Estimates, from a fitted model

% PrHoIr: ML-estimated Young's modulus E = 41.8 GPa
% Sr4Fe2N (Fd-3m, #227): ML-estimated Young's modulus E = 22.4 GPa